formula & space group & method & effective hole mass along the crystallographic c axis [m_e] \\
\hline
CsLaNb$_2$O$_7$ & No. 123 & ML-r2SCAN & 10 \\